Properties predicted by machine learning for real and hypothetical materials (not first-principles results)

Li2Tm2HfS6 (lithium thulium hafnium sulfide) (C2/m); ML-r2SCAN meta-GGA; hole effective mass 0.83 m₀
TlLi(O2)3 (C2/m); ML-r2SCAN meta-GGA; hole effective mass 2.85 m₀
Li4MgMn2CrF13 (R3); ML-r2SCAN+U; hole effective mass 26.0 m₀
Ba(BCl4)2 (Pbcn); ML-r2SCAN meta-GGA; hole effective mass 7.2 m₀
NaLa5S8 (sodium lanthanum sulfide) (I-4); ML-r2SCAN meta-GGA; hole effective mass 1.32 m₀
H23C27SO (P1); ML-r2SCAN+rVV10; hole effective mass 5.8 m₀
Sr2Si2AsP3O16 (C2/m); ML-r2SCAN meta-GGA; hole effective mass 4.0 m₀
Cu2Cd3O8 (copper cadmium oxide) (P-1); ML-r2SCAN+U; hole effective mass 2.67 m₀
Cs4Na3TlF12 (cesium sodium thallium fluoride) (Fm-3m); ML-r2SCAN meta-GGA; hole effective mass 11.0 m₀
Cs2TlInCl6 (cesium thallium indium chloride) (Fm-3m); ML-r2SCAN+rVV10; hole effective mass 0.67 m₀
C16H11AgCl4Sr3 (P-1); ML-r2SCAN+rVV10; hole effective mass 3.6 m₀
Eu(TeO3)Br (Pm); ML-r2SCAN meta-GGA; hole effective mass 3.9 m₀
BaIn3Mn4O10 (barium indium manganese oxide) (Cc); ML-r2SCAN+U; hole effective mass 6.3 m₀
Li2Zn3In4Se4S6 (P21); ML-r2SCAN meta-GGA; hole effective mass 1.08 m₀
Tl3GdS3 (P21/m); ML-r2SCAN+rVV10; hole effective mass 0.50 m₀
SrLa2Pd3S4 (I-42d); an ML model of a calculation of effective masses (r2SCAN on HSE06's structure, without spin-orbit coupling); average hole effective mass 0.98 m₀
CoH28C28N11ClO5 (P-1); ML-r2SCAN+rVV10; hole effective mass 21.0 m₀
Cs7KCe4Ag8Se16 (P1); ML-r2SCAN+rVV10; hole effective mass 2.24 m₀
CrScS2(PS4) (Pbcn); ML-r2SCAN+U; hole effective mass 3.7 m₀
KAl(SO4)2 (P-1); ML-r2SCAN meta-GGA; hole effective mass 5.5 m₀
Y2SeS2 (Immm); ML-r2SCAN meta-GGA; hole effective mass 0.75 m₀
C8H6ClN (C2/m); ML-r2SCAN+rVV10; hole effective mass 5.9 m₀
PbGeSe2 (R3m); ML-r2SCAN+rVV10; hole effective mass 0.295 m₀
Rb5VO5 (rubidium vanadium oxide) (C2/c); ML-r2SCAN meta-GGA; hole effective mass 11.5 m₀